Predictions of a model fitted to DFT for known or invented materials (not simulated directly)

1. MgGe2O5 (space group Pbam): ML-r2SCAN, quasi-harmonic to first order r²SCAN orientation-averaged coefficient of linear thermal expansion at 300 K 7.6 ppm/°C
2. Li2BC5 (space group Cmcm): ML-r2SCAN, quasi-harmonic to first order r²SCAN orientation-averaged coefficient of linear thermal expansion at 300 K 11.5 ppm/°C
3. CoNi3Pt2 (space group C2/m): ML-r2SCAN, quasi-harmonic to first order r²SCAN orientation-averaged coefficient of linear thermal expansion at 300 K 11.2 ppm/°C
4. Nb5Si4 (space group Pnma): ML-r2SCAN, quasi-harmonic to first order r²SCAN orientation-averaged coefficient of linear thermal expansion at 300 K 7.3 ppm/°C
5. Ti7In4B2Mo2W (space group P-3m1): ML-r2SCAN, quasi-harmonic to first order r²SCAN orientation-averaged coefficient of linear thermal expansion at 300 K 8.1 ppm/°C
6. Ca4Au3Sn (space group R-3m): ML-r2SCAN meta-GGA α_V/3 at 300 K 19.8 ppm/°C
7. Ti2NiSb2Pd (space group P21/m): ML-r2SCAN meta-GGA α_V/3 at 300 K 12.3 ppm/°C
8. La6WO12 (space group R-3): ML-r2SCAN+rVV10, quasi-harmonic to first order r²SCAN orientation-averaged coefficient of linear thermal expansion at 300 K 8.6 ppm/°C
9. NbCuRh (space group C2/c): ML-r2SCAN, quasi-harmonic to first order r²SCAN orientation-averaged coefficient of linear thermal expansion at 300 K 9.0 ppm/°C
10. Nb6BiSe (space group Pm-3): ML-r2SCAN, quasi-harmonic to first order r²SCAN orientation-averaged coefficient of linear thermal expansion at 300 K 7.8 ppm/°C
11. ordered Mg0.125Cd0.875O (space group Cm): ML-r2SCAN meta-GGA α_V/3 at 300 K 3.0 ppm/°C
12. Ni3Ag (space group Pm-3m): ML-r2SCAN meta-GGA α_V/3 at 300 K 13.9 ppm/°C
13. Cu2MnO5(OH) (space group Pmn21): ML-r2SCAN, quasi-harmonic to first order r²SCAN orientation-averaged coefficient of linear thermal expansion at 300 K 10.4 ppm/°C
14. La6Te3Pt12Se17 (space group Cmcm): ML-r2SCAN meta-GGA α_V/3 at 300 K 7.6 ppm/°C
15. TiN (space group P-6m2): ML-r2SCAN meta-GGA α_V/3 at 300 K 6.2 ppm/°C
16. Ge3Sb2Pd2Se4S6 (space group C2/c): ML-r2SCAN+rVV10 α_V/3 at 300 K 11.4 ppm/°C